README: all listed values are machine-learned estimates of what the stated method would give and should not be cited as calculations or measurements. Some random noise has been added.

Within ML-estimated HSE06, the defect-pair binding energy (all species neutral, positive for attraction) for one Br atom in place of a host O atom in the first coordination shell of Al at a site normally held by Si in SiO2 (P3221) comes to 6.84 eV.
If ML-estimated HSE06 is used for α-quartz SiO2 containing one Re atom in place of a host Si atom and Re on the Si sublattice as nearest neighbours, the resulting binding energy (energy released when two neutral defects form a neutral pair) is 3.23 eV.
For the binding energy (drop in energy from two distant neutral defects to one neutral pair) for one Cl atom in place of a host O atom adjacent to a single P atom replacing O in ZrSiO4, the ML-estimated HSE06 value is about 3.4 eV.
The ML-estimated HSE06 result for the neutral-pair binding energy of the Ag_Mo substitutional defect and the Au_i defect in adjacent positions in the MoS2 (P63/mmc) lattice is 1.14 eV.
In the case of an interstitial Ni atom and one Cd atom in place of a host B atom in adjacent positions in the cubic BN lattice, the complex binding energy (sum of the two neutral formation energies minus that of the neutral pair) from ML-estimated HSE06 is 4.7 eV.
The ML-estimated HSE06 defect-defect binding energy for a vacant S site next to an interstitial Fe atom in bulk 2H-WS2 (remark: all defects neutral) is about 1.3 eV.
The binding energy (cost of moving the two defects far apart, all species neutral) that ML-estimated HSE06 assigns to the P-on-As substitution and substitutional Br on the As site in adjacent positions in the zinc-blende GaAs lattice is about 0.3 eV.
Note on LaAlO3 with the In-on-Al substitution sitting right next to one Cu atom in an interstitial position: pair binding energy (energy of the isolated neutral defects minus that of the neutral pair) with ML-estimated HSE06 is 0.8 eV.
In ML-estimated HSE06, the neutral-pair binding energy associated with the Te_F substitutional defect next to one Mo atom in place of a host Ca atom in fluorite CaF2 is 6.3 eV.
Going by ML-estimated HSE06, the binding energy (drop in energy from two distant neutral defects to one neutral pair) for interstitial Ti as a nearest neighbour of B substituting for Ti in SrTiO3 should be 5.5 eV.
We report the ML-estimated HSE06 defect-defect binding energy for a single Ru atom replacing Si and a vacant Si site side by side in orthorhombic Si2N2O (remark: all defects neutral) as 3.78 eV.
The ML-estimated HSE06 result for the pairwise binding energy of a pair of adjacent defects in Al2O3 (C2/m) comprising B at an interstitial site and Na at an interstitial site (remark: all defects neutral) is about 1.4 eV.
If you need the pair stabilization energy (energy saved by combining two neutral defects into a neutral complex) for the Sb_O substitutional defect directly beside a single Si atom replacing La in hexagonal La2O3, ML-estimated HSE06 gives 4.2 eV.
Here the neutral-pair binding energy for a complex of an extra Pd atom between lattice sites and substitutional O on the Te site at nearest-neighbour separation in CdTe (F-43m) is given by ML-estimated HSE06 as about 0.97 eV.
